Surrogate-model predictions

monoclinic hafnium oxide (#14), complex formed by a native hafnium interstitial and a beryllium-for-hafnium substitution by surrogate HSE (remark: shallow levels aren't counted) => (2+/+) thermodynamic transition level below the conduction band edge 1.54 eV
bixbyite In2O3 (Ia-3), Ca on In's site next to interstitial Cu by ML-HSE (remark: shallow levels aren't counted) => (+/0) thermodynamic transition level below the conduction band edge 0.65 eV